Q: What does ML-DFT-r2SCAN give for Cd₄SrO₅ in I4/m, #87?
A: The electron effective mass is 0.197 m₀.

Task: estimate the ML-DFT-r2SCAN result for CeCu₂Rb₂Se₄ in C2/m, #12.
Answer: electron effective mass 26.6 m₀

Q: What does ML-DFT-r2SCAN give for OsCa₂SrO₆ in P2₁/c, #14?
A: The electron effective mass is 7.9 m₀.

Q: What does ML-DFT-r2SCAN give for SrNiC₂O₆ in R3̄, #148?
A: The electron effective mass is 6.6 m₀.

Task: estimate the ML-DFT-r2SCAN result for Ga₄Y₄O₁₁ in P1, #1.
Answer: electron effective mass 1.51 m₀

Q: What does ML-r2SCAN+rVV10 give for C4H14O6P2Sn in P21/c?
A: The electron effective mass is 2.14 m₀.

Q: What does ML-r2SCAN+rVV10 give for BaNa₂I₂F₂ in C2/m, #12?
A: The electron effective mass is 0.51 m₀.

Q: What does ML-DFT-r2SCAN give for ErTaO4 in I41/amd?
A: The electron effective mass is 0.96 m₀.

Task: estimate the ML-DFT-r2SCAN result for CdGd₂S₄ in Fd3̄m, #227.
Answer: electron effective mass 0.28 m₀

Task: estimate the ML-r2SCAN+rVV10 result for Ba₅Zn₅Si₃Sn₂Se₂₀ in P4/mmm, #123.
Answer: electron effective mass 0.44 m₀

Task: estimate the ML-HSE06 with spin-orbit coupling where it matters, over all directions result for CTeO₄ in Pnna, #52.
Answer: electron effective mass 1.25 m₀

Task: estimate the ML-DFT-r2SCAN result for Ra2Cu(AsO4)2 in C2/m.
Answer: electron effective mass 13.3 m₀